Neural-network predictions for possibly hypothetical materials (not first-principles results):

AgBaLaO3 in Cmcm by ML-r2SCAN+rVV10 => mean lattice thermal conductivity with one isotope of each element at 300 K by the Boltzmann equation in r2SCAN 2.54 W/(m K)
Rb2Li4O3 in I4/mmm, at 300 K by ML-r2SCAN => isotopically pure lattice thermal conductivity 3.05 W/(m K)